Surrogate-model predictions

surrogate r2SCAN+rVV10 predicts that cubic LaMg₂ (100) on face-centered cubic Ac (100) has an ideal work of separation of 1.5 J/m^2. surrogate r2SCAN+rVV10 predicts that cubic Nb₃Sn (100) on ilmenite-type CaSnO₃ (101̄4) (remark: this method failed a lab check: work of separation) has an ideal work of separation of 2.3 J/m^2. surrogate r2SCAN+rVV10 gives CaF2-type NiSi₂ (111) on cubic K₂O (111) (remark: this method failed a lab check: work of separation) an ideal work of separation of 0.6 J/m^2. surrogate r2SCAN+rVV10 predicts that rhombohedral Sr₃P₂O₈ (0001) on cubic Rb₂O (111) has an ideal work of separation of 0.6 J/m^2. surrogate r2SCAN+rVV10 gives cubic LaSe (100) on NaCl-type GdSb (100) an ideal work of separation of 1.7 J/m^2. surrogate r2SCAN+rVV10 predicts that the interface between Na (110) and NaTaO₃ (001) (orthorhombic perovskite type) (remark: this method failed a lab check: a work of adhesion's change between two substrates) has an ideal work of separation of 0.8 J/m^2. surrogate r2SCAN+rVV10 gives Pbcn W2C(111) on P-1 Ca2V2O7(100) (remark: this method failed a lab check: work of separation) an ideal work of separation of 2.2 J/m^2. surrogate r2SCAN+rVV10 gives cubic FeCo (110) on tetragonal TiGa₃ (112) an ideal work of separation of 3.8 J/m^2.